Estimates, from a fitted model

# ML-estimated high-frequency relative permittivity
germanium carbide is 7.3
LiYb4GaS8 is 5.7
tetragonal chlorine azide (I4/mcm) is 2.90
cobalt trichloride is 4.42
B0.9C0.1N is 3.64
Li2Yb2GeO6 is 3.39
Fe0.57Ag0.43Cr2S4 is 11.0
Na0.7Li0.3VO3 is 3.30